Machine-learning estimates, not calculations

gallium monoarsenide, Mg_Ga–W_Ga complex by ML-hybrid DFT (HSE06) (remark: shallow levels aren't counted) -> transition level above valence band (+1/0) 0.66 eV
gallium mononitride, Li_Ga–Cu_i complex by ML-estimated hybrid DFT (HSE06) (remark: shallow levels aren't counted) -> transition level above valence band (+1/0) 0.61 eV
monoclinic zirconium oxide, Ga_Zr–Mo_Zr complex by surrogate hybrid DFT (HSE06) -> binding energy (positive if they attract) (Ga_Zr(-1) + Mo_Zr(+2) → Ga_Zr–Mo_Zr(+1)) 0.71 eV
HfZrO4 (Pc), Cd on Hf's site next to Ti on Hf's site, an ordered alloy by ML-predicted hybrid DFT (HSE06) -> binding energy (positive if they attract) (Cd_Hf(-2) + Ti_Hf(-2) → Cd_Hf–Ti_Hf(-4)) -0.48 eV